Estimates for ideal, clean interfaces

Formula  Functional  Work of separation [J/m²]
I41md TaAs(103) on P63/mmc PtSb(10-10)  estimated r2SCAN+rVV10  0.97
Nb₄N₅(001) (I4/m) with a PmPo(100) (Fm3̄m) overlayer  estimated r2SCAN+rVV10  1.47